To the reader: each result here is what a machine-learned model estimates the named functional would give, not a calculation or measurement. Some random noise has been added.

The value we adopt for the ML-estimated HSE06 interstitial trapping energy (energy before capture minus energy after, neutral charge states throughout) of the S4V complex in Si with an interstitial Ag atom attached is 1.83 eV.
The short answer is that the ML-estimated r2SCAN dopant segregation energy for Cu at an interstitial site located at the Si(001)/NbB (relaxed from COD 1511254) boundary (remark: an idealized interface) is -1.74 eV.
Applied to Rh(111) in contact with Pt-ended delafossite-type PtCoO2(0001) across an interface containing an amount of Cl equivalent to 1/4 ML (remark: this method has passed no lab check, and failed one on pairs that react), ML-estimated r2SCAN+rVV10 gives the relaxed work of adhesion as about 2.26 J/m².
ML-estimated HSE06 predicts the pairwise binding energy for the Cu_i defect and interstitial Al in adjacent positions in the ZnSe (F-43m) lattice (remark: all defects neutral) to be 0.6 eV.
Next is the interface between TiAl(101) and baddeleyite-type HfO2(111) containing a sheet density of 7.2e14 S atoms per cm² (remark: not checked against measurements), where ML-estimated r2SCAN puts the separation energy per unit area (after relaxation, impurity kept on the side that minimizes the energy) at 0.4 J/m².
